# Machine-learning estimates for real and hypothetical materials (not calculations)

With ML-r²SCAN with HSE06's shift, we obtain for glassy SnAsSe (atomic ratio Sn:As:Se = 16:16:68) (remark: a learned potential made the glass; this method failed a lab check) a predicted optical band gap (Tauc) of 1.3 eV.
With ML-r²SCAN with HSE06's shift, we obtain for amorphous Al62Hf25Si13 oxynitride with 62% N (remark: a learned potential made the glass; this method failed a lab check) a predicted optical band gap (Tauc) of 3.9 eV.
With ML-r²SCAN with HSE06's shift, we obtain for glassy GeAsSe (atomic ratio Ge:As:Se = 7:37:56) (remark: a learned potential made the glass; this method failed a lab check) a predicted optical band gap (Tauc) of 1.6 eV.
With ML-r²SCAN with HSE06's shift, we obtain for glassy Ga₁₈.₄Zr₁₂.₈Al₈.₈O₄₆.₇N₁₃.₂ (remark: a learned potential made the glass; this method failed a lab check) a predicted optical band gap (Tauc) of 3.9 eV.